Approximate values: calculated results with some random noise added.

The segregation energy per defect that approximate LDA (VASP, on a learned potential's structure, mesh ang: 32) assigns to the Ir Σ19(331) GB with interstitial P at site 1 is about -2.23 eV.
With exchange and correlation described by approximate LDA (VASP), the segregation energy per defect for a Σ9(114) grain boundary in Co (structure 2) with F at interstitial sites 1 and 3 is -1.47 eV.
For the Cu Σ5(310) GB with S_i (site 1) + O_i (site 2), we find the approximate r2SCAN meta-GGA segregation energy per defect to be -1.43 eV.
With the approximate r2SCAN meta-GGA functional, the segregation energy per defect for a Cu Σ3(111) grain boundary with O at interstitial site 1 (2-fold supercell) works out to about -0.90 eV.
The short answer is that the approximate r²SCAN (VASP, on a learned potential's structure, coarse mesh) segregation energy per defect for a Σ17(530) grain boundary in Cu with O in hole 1 is -1.44 eV.
The approximate LDA (VASP, on a learned potential's structure, mesh ang: 48) result for the segregation energy per defect of the B-doped Σ13(510) W grain boundary (interstitial positions 1 and 3 both occupied) is about -3.4 eV.
System: the O-doped Ru (10-14) GB (model 2, interstitial site 2); functional: approximate LDA (VASP, on a learned potential's structure, grain ang: 14, relaxed ang: 3); segregation energy per defect: -2.00 eV.
The approximate HSE06 (Ansatz, on a learned potential's structure, coarse mesh) functional places the segregation energy per defect for the W Σ19(116) GB with interstitial B at site 2 at -4.2 eV.
The approximate r²SCAN (Ansatz, on a learned potential's structure, grain ang: 14, mesh ang: 45, relaxed ang: 9) prediction for the segregation energy per defect of a Σ5(210) grain boundary in Cu with C in hole 2, in a 2-fold cell is -0.45 eV.
For reference, the approximate r²SCAN (Ansatz, on a learned potential's structure, mesh ang: 32) segregation energy per defect for a 2-fold supercell of the Σ11(113) copper grain boundary with sulfur in interstice 2 and oxygen replacing the host atom at the tight site is about -0.24 eV.
The short answer is that the approximate r²SCAN (Ansatz, on a learned potential's structure, mesh ang: 32) segregation energy per defect for the Cu Σ5(210) grain boundary with substitutional S at the tight site is about -1.27 eV.
The table lists the approximate r2SCAN meta-GGA segregation energy per defect for a Σ7(111) twist GB in copper containing substitutional phosphorus at the compressed site as about -0.54 eV.
Q: What is the approximate r²SCAN (VASP, cutoff ev: 450, mesh ang: 32) segregation energy per defect for a Σ11(113) grain boundary in Co with S for its roomy atom? A: about -0.68 eV.
If approximate r²SCAN (VASP, on a learned potential's structure, cutoff ev: 450, mesh ang: 32, semicore: True) is used for the Ru(10-12) GB with O_i at site 1, the resulting segregation energy per defect is -2.1 eV.
